Estimates for ideal, clean interfaces

[ML-r2SCAN+rVV10] Fd-3m ScNi2(110) on Fm-3m Pt(110): ideal work of separation (W_sep) = 5.59 J m⁻²
[ML-r2SCAN+rVV10] orthorhombic ScAlO3(110) grown on hexagonal BN(0001): ideal work of separation (W_sep) = 0.42 J m⁻²
[ML-r2SCAN+rVV10] cubic K(110) grown on tetragonal Ba2ZrO4(110) (remark: this method failed a lab check: work of separation): ideal work of separation (W_sep) = 0.34 J m⁻²
[ML-r2SCAN+rVV10] cubic PrMg2(100) grown on cubic MgO(100) (remark: this method failed a lab check: work of separation): ideal work of separation (W_sep) = 0.88 J m⁻²
[ML-r2SCAN+rVV10] tetragonal Sr2Nb5O9(001) grown on cubic TbMg(110): ideal work of separation (W_sep) = 1.95 J m⁻²
[ML-r2SCAN+rVV10] cubic ScNi2(111) grown on monoclinic Nb2O5(100) (remark: this method failed a lab check: work of separation): ideal work of separation (W_sep) = 2.35 J m⁻²
[ML-r2SCAN+rVV10] hexagonal YSi2(11-20) grown on cubic V3Sn(111): ideal work of separation (W_sep) = 3.38 J m⁻²
[ML-r2SCAN+rVV10] tetragonal AgAuF4(110) grown on cubic ScPtSb(110): ideal work of separation (W_sep) = 2.81 J m⁻²
[ML-r2SCAN+rVV10] Fm-3m ScAs(100) on Fm-3m ScSb(100): ideal work of separation (W_sep) = 0.63 J m⁻²
[ML-r2SCAN+rVV10] Fm-3m K2PdCl6(111) on P42/mnm MgF2(110): ideal work of separation (W_sep) = 0.29 J m⁻²
[ML-r2SCAN+rVV10] tetragonal TiAl3(001) grown on tetragonal CuMnAs(001): ideal work of separation (W_sep) = 4.26 J m⁻²
[ML-r2SCAN+rVV10] cubic SrHg(110) grown on orthorhombic FeSe2(001) (remark: this method failed a lab check: work of separation): ideal work of separation (W_sep) = 1.68 J m⁻²
[ML-r2SCAN+rVV10] orthorhombic IrSi(010) grown on hexagonal SrP(10-10) (remark: this method failed a lab check: work of separation): ideal work of separation (W_sep) = 2.06 J m⁻²
[ML-r2SCAN+rVV10] tetragonal RuO2(101) grown on tetragonal FePt(101): ideal work of separation (W_sep) = 2.65 J m⁻²
[ML-r2SCAN+rVV10] rhombohedral As(0001) grown on orthorhombic ZrSi2(001): ideal work of separation (W_sep) = 0.79 J m⁻²
[ML-r2SCAN+rVV10] TiSi2(010) [Cmcm] grown on cubic Cu3TaS4(100) (remark: this method failed a lab check: work of separation): ideal work of separation (W_sep) = 1.51 J m⁻²